These calculated values have been blurred a little, so none is exact.

Checked the approximate DFT-r2SCAN ΔE for solute transfer (bulk GaAs → bulk Al0.5Ga0.5As) for Te substituting for As at the Al0.5Ga0.5As/GaAs(001) heterointerface (1.56×10¹⁴/cm²) and got about 0.13 eV.
In the approximate DFT-HSE06 description of an interfacial Ge impurity occupying the Al, Ga or In site in the In0.5Al0.5As-on-In0.5Ga0.5As(001) heterostructure (1.44×10¹⁴/cm²), the ΔE for solute transfer (bulk In0.5Ga0.5As → bulk In0.5Al0.5As) is 0.17 eV.
The ΔE for solute transfer (bulk InP → bulk In0.5Al0.5As) obtained with approximate DFT-HSE06 for F_i at the In0.5Al0.5As/InP(001) heterointerface (1.43×10¹⁴/cm²) is -0.62 eV.
For nitrogen occupying Ge or Si lattice sites at the interface of Si0.75Ge0.25 on (110)-oriented silicon (1.19×10¹⁴/cm²) (remark: another sort of site lies lower; the alloy is an ordered stand-in), we find the approximate DFT-HSE06 relative solute energy in bulk Si0.75Ge0.25 (solute in bulk Si taken as zero) to be about -0.15 eV.
The short answer is that the approximate DFT-HSE06 ΔE for solute transfer (bulk In0.5Ga0.5As → bulk In0.5Al0.5As) for B in place of Al, Ga or In at the interface of In0.5Al0.5As on In0.5Ga0.5As(001) (1.44×10¹⁴ per cm²) is 0.24 eV.
Our approximate DFT-HSE06 estimate of the relative solute energy in bulk Si0.75Ge0.25 (solute in bulk Si taken as zero) for N in place of Ge or Si at the interface of Si0.75Ge0.25 on Si(001) (1.69×10¹⁴ per cm²) (remark: another sort of site lies lower; the alloy is an ordered stand-in; a nearly equal site gives another shift) is -0.05 eV.
Using approximate DFT-r2SCAN, we find that the relative solute energy in bulk Si0.5Ge0.5 (solute in bulk Si taken as zero) for aluminum occupying Ge or Si lattice sites at the interface of Si0.5Ge0.5 on (111)-oriented silicon (1.95×10¹⁴/cm²) (remark: the alloy is an ordered stand-in) is -0.2 eV.
Using approximate DFT-HSE06, we find that the ΔE for solute transfer (bulk GaAs → bulk In0.5Ga0.5P) for Bi_As or Bi_P at the In0.5Ga0.5P/GaAs(001) interface (1.56×10¹⁴/cm²) is about 0.2 eV.
In approximate DFT-r2SCAN, the dopant energy in bulk Si relative to bulk Si0.75Ge0.25 associated with substitutional B on Ge or Si sites at the Si/Si0.75Ge0.25(001) heterointerface (1.66×10¹⁴/cm²) (remark: the alloy is an ordered stand-in) is 0.00 eV.
In this work, the relative solute energy in bulk Si0.75Ge0.25 (solute in bulk Si taken as zero) for Sb in place of Ge or Si at the interface of Si0.75Ge0.25 on Si(001) (1.69×10¹⁴ per cm²) (remark: the alloy is an ordered stand-in) at the approximate DFT-r2SCAN level is -0.08 eV.
We consider Sc_Al or Sc_Ga at the Al0.5Ga0.5As/GaAs(001) interface (1.56×10¹⁴/cm²), for which the approximate DFT-HSE06 ΔE for solute transfer (bulk GaAs → bulk Al0.5Ga0.5As) is 0.0 eV.
Here the ΔE for solute transfer (bulk GaAs → bulk Al0.5Ga0.5As) for P substituting for As at the Al0.5Ga0.5As/GaAs(001) heterointerface (1.56×10¹⁴/cm²) is given by approximate DFT-HSE06 as 0.0 eV.
With approximate DFT-HSE06, the transfer energy from bulk Si to bulk Ge for substitutional Be on Ge or Si sites at the Ge/Si(110) interface (1.59×10¹⁴/cm²) is about -1.5 eV.
The approximate DFT-r2SCAN value of the relative solute energy in bulk GaP (solute in bulk Si taken as zero) for the GaP/Si(001) heterojunction with H incorporated interstitially at the interface (1.69×10¹⁴/cm²) is about 0.5 eV.
